Formula, Space group, System, Method, Result
RbLaCu2Sb2, #164, -, ML-r²SCAN+rVV10, compression modulus 47.0 GPa
BiMnCrO6, #102, at 300 K, ML-r²SCAN+U, lattice contribution to thermal conductivity in the isotopically pure limit 15.1 W/m-K